1. Cu₃Au(111)–WO₃(001) interface: ML-r2SCAN+rVV10 (remark: this method failed a lab check) work of interfacial separation per unit area 0.73 J m⁻²
2. Zn4InGaO7 in P63/mmc, (10-10) surface, from the bulk band edges: ML-HSE ionization energy 7.06 eV
3. CaSi₂/N-terminated diamond(111): ML-r²SCAN interfacial energy 3.65 J m⁻²
4. trigonal CaTiTeO₆ in P312, Mn replacing Ti (Mn(Ti)): ML-HSE (remark: further charges may be stable) (1+/0) defect level above the top of the valence band 0.60 eV
5. monoclinic Ti₉Co₇Cu₂Ru in C2/m: ML-r²SCAN estimated energy band gap 0.00 eV
6. tetragonal HgZnSe₂ in P4̄m2, Se interstitial (Seᵢ): ML-HSE (remark: further charges may be stable) (1+/0) defect level above the top of the valence band 0.32 eV
7. orthorhombic Na₂(SH)(SeH) in Pmc2₁, F replacing S (F(S)): ML-HSE (remark: further charges may be stable) (0/1-) defect level above the top of the valence band 1.95 eV
8. monoclinic MgTi₂CdO₆ in C2, temp. 300 K: ML-r2SCAN+U κ_L (isotopically pure) 5.5 W m⁻¹ K⁻¹
9. Ti4In2MoO12 in Pca21: ML-r2SCAN+rVV10 electron band mass 2.41 m_0
10. rhombohedral Sr₃(SbO₄)₂ in R3̄m, (0001) slab: ML-r²SCAN ionization energy 4.75 eV
11. W₂B/Si(111): ML-r2SCAN with HSE06 band edges (remark: this method failed a lab check) Schottky barrier Φ_n 0.52 eV
12. rhombohedral Mn₃Cu₃Se₂S₄ in R3̄m: ML-r2SCAN+rVV10 (remark: without LO-TO splitting) top zone-centre optical mode 330 cm-1
13. P-4m2 AlGaAs2(100) [zincblende (110)] on Cmce LaOS(201): ML-r2SCAN+rVV10 (remark: this method failed a lab check) interface separation energy 1.09 J m⁻²
14. monoclinic Ge₂As₂S₇ in P2₁/c: ML-r2SCAN+rVV10 electron band mass 1.02 m_0
15. tetragonal AgCd₂InSe₄ in I4̄2m, Co replacing In (Co(In)): ML-HSE (remark: further charges may be stable) (1+/0) defect level above the top of the valence band 0.01 eV
16. Zn₀.₇₅In₀.₁₂Sn₀.₀₇Ga₀.₀₆O₁.₁₆ glass: ML-r2SCAN+rVV10 (remark: a learned potential made the glass) E-modulus 99 GPa